Surrogate-model predictions

| crystal | method | interfacial work of separation [J/m2] |
|---|---|---|
| fcc Cu(111)/orthorhombic YGe(001) interface | ML-r²SCAN+rVV10 | 2.2 |
| tetragonal Y2BiO2(101)/fcc Au(100) interface | ML-r²SCAN+rVV10 | 1.4 |
| tetragonal W5Si3(101)/tetragonal MoO2(100) interface | ML-r²SCAN+rVV10 | 2.7 |
| hexagonal Tc(0001)/η′-Cu6Sn5(001) interface | ML-r²SCAN+rVV10 | 3.1 |